ML estimates for known or invented materials (not simulated directly)

Q: What does ML-r2SCAN+rVV10 with HSE06 band edges give for Sc(0001) deposited on Al2O3(0001) (corundum type)?
A: The n-type SBH is 3.2 eV.

Q: What does ML-r2SCAN+rVV10 with HSE06 band edges give for Pb(001) deposited on In2O3(0001) (corundum type)?
A: The n-type SBH is -0.4 eV.

Task: estimate the ML-r2SCAN+rVV10 with HSE06 band edges result for Zr(0001) deposited on ZrO2(110) (polar orthorhombic hafnia type).
Answer: n-type SBH 1.1 eV

Task: estimate the ML-r2SCAN+rVV10 with HSE06 band edges result for Os(0001) deposited on C(001) (diamond type).
Answer: n-type SBH 4.5 eV